Neural-network predictions for possibly hypothetical materials (not calculations)

| compound | symmetry | case | functional | energy of formation [eV] |
|---|---|---|---|---|
| tetragonal Al₂InY₅ | I4/mcm | neutral missing In atom (VIn), In-rich growth conditions | ML-r²SCAN | 3.06 |
| monoclinic AgTe₂ | C2/m | neutral missing Ag atom (VAg), Ag-rich growth conditions | ML-r²SCAN+rVV10 | 0.37 |
| triclinic MoTe₄O₅F₂₀ | P1̄ | neutral missing Te atom (VTe), Te-rich growth conditions | ML-r²SCAN+rVV10 | 11.31 |
| tetragonal Ca₂Sr₂P₂O | I4/mmm | neutral missing O atom (VO), O-rich growth conditions | ML-r²SCAN | 7.01 |
| tetragonal RhAlN | P4₂/mmc | neutral missing N atom (VN), N-rich growth conditions | ML-r²SCAN | 1.49 |
| tetragonal Pd₃Ba₄O₁₀ | I4/mmm | neutral missing O atom (VO), O-rich growth conditions | ML-r²SCAN | 0.52 |
| orthorhombic Hf₇ThMn₂N₁₆ | Amm2 | neutral missing N atom (VN), N-rich growth conditions | ML-r²SCAN | -0.51 |
| hexagonal Fe₃W | P6₃/mmc | neutral missing Fe atom (VFe), Fe-rich growth conditions | ML-r²SCAN | 1.98 |
| tetragonal Ca₂CuAgS₄ | I4̄ | neutral missing Cu atom (VCu), Cu-rich growth conditions | ML-r²SCAN | 1.42 |
| orthorhombic potassium sulphamate | Pbcm | neutral missing O atom (VO), O-rich growth conditions | ML-r²SCAN | 2.51 |
| CrCo2B2 | I4/mmm | neutral Cr vacancy, Cr-rich | ML-r²SCAN | 2.13 |
| trigonal Mg₅O₉H₈ | P3̄m1 | neutral missing O atom (VO), O-rich growth conditions | ML-HSE06 | 3.63 |
| MgSiF6 | P-31c | neutral F vacancy, F-rich | ML-r²SCAN | 6.88 |
| orthorhombic F₂Si | Pnma | neutral missing Si atom (VSi), Si-rich growth conditions | ML-r²SCAN | 0.98 |
| monoclinic Cr₂Si₄O₁₁ | C2/m | neutral missing O atom (VO), O-rich growth conditions | ML-r²SCAN | 4.69 |
| cubic Ta₈Sr₇O₂₄ | Pm3̄m | neutral missing O atom (VO), O-rich growth conditions | ML-r²SCAN | 6.78 |
| orthorhombic Ti₃SiO₈ | C222 | neutral missing O atom (VO), O-rich growth conditions | ML-HSE06 | 4.88 |
| monoclinic BeMg₂Br₃ | Cc | neutral missing Br atom (VBr), Br-rich growth conditions | ML-HSE06 | 3.55 |
| cubic Rh₃Nb | Pm3̄m | neutral missing Nb atom (VNb), Nb-rich growth conditions | ML-r²SCAN | 4.38 |
| orthorhombic NiCoMg₂P₂ | Ama2 | neutral missing Mg atom (VMg), Mg-rich growth conditions | ML-r²SCAN | 1.54 |
| monoclinic V₇Sr₈Te₂₂ | C2/m | neutral missing Sr atom (Va_Sr), Sr-rich growth conditions | ML-r²SCAN+U | 4.65 |
| tetragonal InSr₂BaN | P4/mmm | neutral missing N atom (VN), N-rich growth conditions | ML-r²SCAN | 1.30 |
| trigonal BiAg₂InDy₂Se₇ | P3̄ | neutral missing Bi atom (VBi), Bi-rich growth conditions | ML-r²SCAN+rVV10 | 2.92 |
| triclinic Si₅As₆O₂₅ | P1̄ | neutral missing O atom (VO), O-rich growth conditions | ML-r²SCAN | 1.82 |
| tetragonal Co₂LaSi₂ | I4/mmm | neutral missing La atom (VLa), La-rich growth conditions | ML-r²SCAN | 4.56 |
| Mo5Pd22 | Fdd2 | neutral Pd vacancy, Pd-rich | ML-r²SCAN | 1.17 |
| S7(PO4)6 | P-1 | neutral S vacancy, S-rich | ML-r²SCAN+U | 0.58 |
| rhombohedral In₃CuO₆ | R3̄ | neutral missing O atom (VO), O-rich growth conditions | ML-r²SCAN | 1.97 |
| VBi3SeS2O4 | I4/mmm | neutral Se vacancy, Se-rich | ML-r²SCAN | 1.41 |
| monoclinic Sc₂GeO₅ | C2/c | neutral missing Sc atom (VSc), Sc-rich growth conditions | ML-r²SCAN | 14.35 |
| orthorhombic CuDySrSe₃ | Pnma | neutral missing Cu atom (VCu), Cu-rich growth conditions | ML-r²SCAN+rVV10 | 0.59 |
| rhombohedral ScLiSe₂ | R3̄m | neutral missing Se atom (VSe), Se-rich growth conditions | ML-r²SCAN+rVV10 | 4.35 |